ML-DFT (r2SCAN) predicts that Y3Ta4Bi3Sb2O24 [I-4m2] has a mean longitudinal polar phonon of 59 meV.
ML-r2SCAN+rVV10 and r2SCAN gives CsYCdTe3 [Cmcm] a mean longitudinal polar phonon of 18 meV.
ML-DFT (r2SCAN) gives Sr2Na3TaO6 [P31c] a mean longitudinal polar phonon of 60 meV.
ML-DFT (r2SCAN) predicts that KLiTiO3 [Cmcm] has a mean longitudinal polar phonon of 69 meV.
ML-r2SCAN+rVV10 and r2SCAN predicts that GaS [R3m] has a mean longitudinal polar phonon of 42 meV.
ML-r2SCAN+rVV10 and r2SCAN gives Ag2TeCl6 [P21/c] a mean longitudinal polar phonon of 23 meV.
ML-r2SCAN+rVV10 and r2SCAN gives KYCdSe3 [Cmcm] a mean longitudinal polar phonon of 23 meV.
ML-DFT (r2SCAN) predicts that YCaO3 [I-4m2] has a mean longitudinal polar phonon of 60 meV.
ML-r2SCAN+rVV10 and r2SCAN predicts that MgBi2Te4 [R-3m] has a mean longitudinal polar phonon of 17 meV.
ML-DFT (r2SCAN) gives CaHfGe2O7 [C2] a mean longitudinal polar phonon of 57 meV.
ML-DFT (r2SCAN) gives Pb5Hf2Ti3O15 [Pmm2] a mean longitudinal polar phonon of 56 meV.
ML-r2SCAN+rVV10 and r2SCAN predicts that PbSnO3 [R-3] has a mean longitudinal polar phonon of 55 meV.
ML-r2SCAN+rVV10 and r2SCAN predicts that Al7GaSe8O4 [P4/nmm] has a mean longitudinal polar phonon of 48 meV.
ML-DFT (r2SCAN) predicts that Sr3Ga2P4 [C2/c] has a mean longitudinal polar phonon of 31 meV.
ML-DFT (r2SCAN) predicts that SnGa4S7 [Pmn21] has a mean longitudinal polar phonon of 26 meV.
ML-r2SCAN+rVV10 and r2SCAN gives SrSb2S4 [R-3m] a mean longitudinal polar phonon of 26 meV.